# Learned estimates of DFT results for known or invented materials

ML-r²SCAN+U predicts that MgNiSi2O6 (P21/c) has an elastic stiffness constant C66 of 79.2 GPa.
ML-r2SCAN meta-GGA gives orthorhombic titanium rhodium arsenide TiRhAs (Pnma, no. 62) an elastic stiffness constant C66 of 97.4 GPa.
ML-r2SCAN meta-GGA gives orthorhombic LaNiAl3 intermetallic (Pnma, no. 62) an elastic stiffness constant C66 of 67.9 GPa.
ML-r²SCAN+rVV10 gives tetragonal yttrium titanium antimonide YTiSb2 (P4/nmm, no. 129) an elastic stiffness constant C66 of 70.4 GPa.
ML-r²SCAN+rVV10 predicts that triclinic silver chromium mercury selenide Ag2CrHgSe4 (P1, no. 1) has an elastic stiffness constant C66 of 9.0 GPa.
ML-r2SCAN meta-GGA predicts that orthorhombic CaV5Ga7 intermetallic (Imm2, no. 44) has an elastic stiffness constant C66 of 72.4 GPa.
ML-r2SCAN meta-GGA predicts that monoclinic YMg11Zn intermetallic (C2/m, no. 12) has an elastic stiffness constant C66 of 32.1 GPa.
ML-r2SCAN meta-GGA gives tetragonal Sr5Zn2Al intermetallic (I4/mcm, no. 140) an elastic stiffness constant C66 of 16.5 GPa.